Properties predicted by machine learning for possibly hypothetical materials (not simulated directly).

We ran ML-r2SCAN shifted to the HSE06 gap on Rb2MnTe3O12 (R-3m) and found that its direct absorption edge (α = 1 μm⁻¹) is 3.1 eV. When Rb3ScLa2Te6 (C2/m) is calculated with ML-r2SCAN+rVV10 shifted to the HSE06 gap, the direct absorption edge (α = 1 μm⁻¹) is 2.6 eV. When N6H2Cl4 (C2) is calculated with ML-r2SCAN+rVV10 shifted to the HSE06 gap, the direct absorption edge (α = 1 μm⁻¹) is 4.5 eV. We ran ML-r2SCAN+rVV10 shifted to the HSE06 gap on Rb2PuCl6 (P-3m1) and found that its direct absorption edge (α = 1 μm⁻¹) is 3.0 eV. We ran ML-r2SCAN+U shifted to the HSE06 gap on Zn3TeO8 (P63mc) and found that its direct absorption edge (α = 1 μm⁻¹) is 3.4 eV. We ran ML-r2SCAN+rVV10 shifted to the HSE06 gap on C9H10BrNO (Cc) and found that its direct absorption edge (α = 1 μm⁻¹) is 4.4 eV. When CaAgBiTe3 (P21/m) is calculated with ML-r2SCAN shifted to the HSE06 gap with spin–orbit coupling, the direct absorption edge (α = 1 μm⁻¹) is 1.0 eV. When Li2Tl2VCdCl9 (P-1) is calculated with ML-r2SCAN+U+rVV10 shifted to the HSE06 gap, the direct absorption edge (α = 1 μm⁻¹) is 3.4 eV. When KGdP4O12 (P21) is calculated with ML-r2SCAN shifted to the HSE06 gap, the direct absorption edge (α = 1 μm⁻¹) is 7.6 eV. When Na3Ca3SnWO16 (Pm) is calculated with ML-r2SCAN+U shifted to the HSE06 gap, the direct absorption edge (α = 1 μm⁻¹) is 3.7 eV. We ran ML-r2SCAN shifted to the HSE06 gap with spin–orbit coupling on Li2ZnPo2 (Ibam) and found that its direct absorption edge (α = 1 μm⁻¹) is 1.2 eV. We ran ML-r2SCAN+U shifted to the HSE06 gap on PbMn2(Se2I7)2 (P-1) and found that its direct absorption edge (α = 1 μm⁻¹) is 1.9 eV. When H35C31N5O7 (P-1) is calculated with ML-r2SCAN+rVV10 shifted to the HSE06 gap, the direct absorption edge (α = 1 μm⁻¹) is 3.4 eV. When Ti4Zn2Cu6O13 (Aem2) is calculated with ML-r2SCAN shifted to the HSE06 gap, the direct absorption edge (α = 1 μm⁻¹) is 2.6 eV. We ran ML-r2SCAN shifted to the HSE06 gap on Bi3AsO7 (P-1) and found that its direct absorption edge (α = 1 μm⁻¹) is 3.7 eV. We ran ML-r2SCAN shifted to the HSE06 gap on K2SrPuF8 (I-4m2) and found that its direct absorption edge (α = 1 μm⁻¹) is 5.6 eV.